Calculated results with some random noise added

| crystal | space group | system | method | remark | result |
|---|---|---|---|---|---|
| corundum (Al2O3) | - | substitutional Ge on the Al sublattice paired with an Y_Al substitution | approximate HSE06 | - | binding energy of the pair in charge state +1 0.53 eV |
| SiC | F-43m | interstitially diffusing Ga with charge +3, 3C | approximate HSE06 | - | migration barrier (in all three dimensions) 3.38 eV |
| Hf0.5Zr0.5O2 in hafnia's polar orthorhombic form, with Hf and Zr in alternate (001) planes | - | complex of a La_Zr substitution and Sc on the Hf site | approximate HSE06 | the host may rearrange around La_Zr–Sc_Hf(+2); the host may rearrange around La_Zr–Sc_Hf(+1) | energy of the +2/+1 transition above the valence band top 0.33 eV |
| monoclinic HfO2 | - | F at an O site next to a N interstitial | approximate HSE06 | F_O–N_i(-2) can rearrange into a lower defect; F_O–N_i can rearrange into a lower defect; N_i(-3) can rearrange into a lower defect; the host may rearrange around N_i(-3); N_i can rearrange into a lower defect | complex binding energy, F_O(+1) + N_i(-3) → F_O–N_i(-2) 1.3 eV |
| alpha-quartz SiO2 | P3221 | Ge_Si-Sn_Si pair | approximate HSE06 | the host may rearrange around Ge_Si–Sn_Si(-2); a lower state of Ge_Si–Sn_Si(-2) may be missing | ε(-1/-2) − E_V 6.26 eV |